{"formula": "Li3Pr4Ga2Ag3Te4Se8", "sg": "#14", "xc": "ML-r²SCAN+rVV10", "B_0 [GPa]": 50.4}
{"formula": "NbMo2ZnRu", "sg": "#129", "xc": "ML-PBEsol", "B_0 [GPa]": 226}